Estimates, from a fitted model

For each compound: ML-estimated θ_D [K]; ML-estimated highest phonon frequency [cm⁻¹]; ML-estimated enthalpy of formation from the elements [eV/atom]; ML-estimated thermal conductivity k [W/(m K)]; ML-estimated modulus of rigidity [gigapascals]
SrCrFeAs₂, 250 285 -0.63 2.75 32.3
Sb₂Er₆Mn, 220 185 -0.67 1.56 35.7
Mg₀.₉₈Ag₀.₀₂, 380 271 -0.01 118 17.8
PrRh₄Bi₆, 190 200 -0.39 6.6 36.4
Eu₀.₉₆Sr₀.₀₄Nb₂, 190 202 0.01 10.4 26.5
LaOs₄As₁₁.₈Sb₀.₂, 360 298 -0.42 3.67 84
SrPtSn₃, 200 181 -0.66 23.3 22.2
tetragonal TbAgSO [#129], 280 483 -2.2 1.80 41.8